These calculated values have been blurred a little, so none is exact.

The activation barrier for 3D migration (upper bound) that approximate DFT-r2SCAN assigns to carbon interstitial migration in zircon-type ZrSiO4 (doubly negative) is 1.4 eV.
Question: For tantalum interstitial migration in ordered crystalline InGaZnO4 (net charge +5) (remark: The r2SCAN search in the smaller supercell gave a path whose top lies 0.4 eV above this path's highest saddle in that same cell; In r2SCAN a form with the displaced host atom further from the guest, or the host further rearranged, lies up to 1.2 eV below the lowest compact form), what is the upper-bound migration energy E_m parallel to the (0 0 1) plane in approximate DFT-r2SCAN? Answer: 1.90 eV.
Approximate DFT-r2SCAN activation barrier for 3D migration (upper bound) for migration of the B_C–Va_C pair in 4H-SiC (singly negative): 4.1 eV.
For a system consisting of Si migration by the interstitial mechanism in Al2O3 (C2/m, θ-phase, charge 0), the approximate DFT-r2SCAN upper-bound migration energy E_m parallel to the (1 0 0) plane is about 3.2 eV.
The approximate DFT-r2SCAN value of the activation barrier for 3D migration (upper bound) for Li migration by the interstitial mechanism in GaN (P63mc, wurtzite, charge +1) is 1.33 eV.
System: migration of the Sn_Al–Va_Al pair in θ-Al2O3 (doubly negative) (remark: The r2SCAN search in the smaller supercell gave a path whose top lies 0.3 eV above this path's highest saddle in that same cell); functional: approximate DFT-r2SCAN; upper-bound migration energy E_m parallel to the (1 0 0) plane: 3.24 eV.
For iron interstitial migration in zircon-type HfSiO4 (triply positive, unpaired electrons: 5), approximate DFT-r2SCAN gives the activation barrier for 3D migration (upper bound) as about 1.87 eV.
Note on Ta migration by the interstitial mechanism in WSe2 (P63/mmc, bulk 2H, charge 0, unpaired electrons: 5) (remark: If the spin changes on the way, to 1 unpaired electrons, the barrier in r2SCAN could be as low as 1.43 eV; If the spin changes on the way, to 3 unpaired electrons, the barrier in r2SCAN in the smaller cell could be as low as 1.36 eV): activation barrier for 3D migration (upper bound) with approximate DFT-r2SCAN is about 3.40 eV.
The approximate DFT-r2SCAN result for the activation barrier for 3D migration (upper bound) of zinc interstitial migration in rhombohedral LiTaO3 (doubly positive) is 2.41 eV.
Next is cobalt interstitial migration in θ-Al2O3 (net charge 0, unpaired electrons: 1), where approximate DFT-r2SCAN puts the activation barrier for 3D migration (upper bound) at 2.47 eV.
Estimated activation barrier for 3D migration (upper bound) for Na migration by the interstitial mechanism in HfZrO4 (Pc, ordered ferroelectric, charge +1) (approximate DFT-r2SCAN): about 2.51 eV.
In approximate DFT-r2SCAN, the activation barrier for 3D migration (upper bound) associated with silver interstitial migration in ordered crystalline InGaZnO4 (singly positive) is 3.0 eV.
